At the ML-r²SCAN level, BaYMg4 (space group F-43m) shows a modulus of elasticity in shear of 19.4 GPa. According to ML-r²SCAN+rVV10 with HSE06 band edges, tetragonal SnO2 (101) deposited on tetragonal SnF4 (001) has a VBM of SnO2 relative to SnF4 of 2.73 eV. At the ML-r²SCAN level, Fr2PtSb (space group Amm2) shows a bulk modulus K of 17.2 GPa. At the ML-HSE06+SOC level, the interface of In0.25Al0.75As0.125P0.875 with In0.6875Ga0.3125P grown on GaAs(001) (remark: this method failed a lab check) shows a VBM of In0.25Al0.75As0.125P0.875 relative to In0.6875Ga0.3125P of -0.35 eV. At the ML-r²SCAN level, Na3Sm5U5Ag2O25 (space group P-1) shows a me* of 22.7 mₑ. At the ML-r²SCAN level, amorphous Si47Al42Y11 oxide (remark: a learned potential made the glass) shows an energy of formation per atom of -3.09 eV per atom. At the ML-r²SCAN+rVV10 with HSE06 band edges level, cubic Cs2TeCl6 (100) deposited on orthorhombic HfGeTe4 (010) shows a VBM of Cs2TeCl6 relative to HfGeTe4 of -1.43 eV. At the ML-r²SCAN level, Tb3Dy5S12 (100) (space group P2_1/m) shows a surface energy of 0.81 J m⁻². At the ML-r²SCAN level, Tl9Zn12Pd41Au6 (space group P1) shows a bulk modulus K of 136 GPa. At the ML-HSE level, LuH2ClO2 (001) (space group P2_1/m) (from the bulk band edges) shows an ionization potential of 8.23 eV. At the ML-r²SCAN level, Ba5Sr3Mg12Zn6Ga7 (space group C2) shows an ωp of 2.41 eV. According to ML-r²SCAN+rVV10, non-crystalline Hf0.64La0.19Y0.17O1.09N0.49 (remark: a learned potential made the glass) has a material density of 8.22 g cm⁻³.